Estimates for ideal, clean interfaces

film of ZrTe(10-10) (P-6m2) on CuAl2(101) (I4/mcm) by estimated r²SCAN+rVV10 → interfacial work of separation 0.8 J m-2
film of Nb5Te4(110) (I4/m) on Ni2Si(100) (Pnma) by estimated r²SCAN+rVV10 → interfacial work of separation 2 J m-2
film of Y3Ge5(001) (Fdd2) on Cu2HgSiTe4(001) (I-42m) by estimated r²SCAN+rVV10 (remark: this method failed a lab check: work of separation) → interfacial work of separation 0.9 J m-2
P4/mmm MnPt(110) on Pm-3m YZn(100) by estimated r²SCAN+rVV10 → interfacial work of separation 3.4 J m-2
R-3m Bi(01-15) on Pm-3m TiTc(100) by estimated r²SCAN+rVV10 → interfacial work of separation 2.5 J m-2
film of AuZn(111) (Pm-3m) on Al5C3N(0001) (P63/mmc) by estimated r²SCAN+rVV10 (remark: this method failed a lab check: work of separation) → interfacial work of separation 1.3 J m-2
film of LaYO3(001) (Pnma) on RbO(001) (Immm) by estimated r²SCAN+rVV10 → interfacial work of separation 0.3 J m-2
Pm-3m LaB6(111) on Pm-3m ScAl3(110) by estimated r²SCAN+rVV10 → interfacial work of separation 1.7 J m-2